Surrogate-model predictions

wurtzite gallium nitride [P63mc], V_Ga-Si_N associate
functional: estimated HSE06
Eb (positive if bound) for Fermi level at the conduction band minimum: 0.33 eV